Surrogate-model predictions

Compound  Symmetry  System  Method  Result
4H-carborundum  -  Lu_{C}-O_{i}  surrogate DFT-HSE06  E_bind (> 0 is attractive) for neutral pair from neutral constituents 1.57 eV
orthorhombic hafnium dioxide  Pca2_1, no. 29  Mo_{Hf}-Zr_{Hf}  ML-DFT-HSE06  E_bind (> 0 is attractive) for (Mo_{Hf}–Zr_{Hf})′′′ from Mo_{Hf}′′′ + Zr_{Hf}^{×} 0.13 eV
quartz (silicon dioxide)  P3_221, no. 154  C_{i}-Cu_{i}  estimated DFT-HSE06  E_bind (> 0 is attractive) for (C_{i}–Cu_{i})′ from C_{i}′′ + Cu_{i}^{•} 4.06 eV
sapphire (aluminium oxide)  -  Li_{Al}-Ti_{Al}  ML-DFT-HSE06  E_bind (> 0 is attractive) for (Li_{Al}–Ti_{Al})′ from Li_{Al}′′ + Ti_{Al}^{•} 1.31 eV
2H-aluminium nitride  -  In_{Al}-N_{i}  ML-predicted DFT-HSE06  E_bind (> 0 is attractive) for (In_{Al}–N_{i})^{×} from In_{Al}^{×} + N_{i}^{×} -0.12 eV
rutile stannic oxide  -  Mg_{Sn}-Mg_{Sn}  ML-estimated DFT-HSE06  E_bind (> 0 is attractive) for (Mg_{Sn}–Mg_{Sn})′′′′ from Mg_{Sn}′′ + Mg_{Sn}′′ -1.55 eV
monoclinic gallia  -  Ge_{Ga}-Sb_{Ga}  ML-estimated DFT-HSE06  E_bind (> 0 is attractive) for E_F at midgap -0.66 eV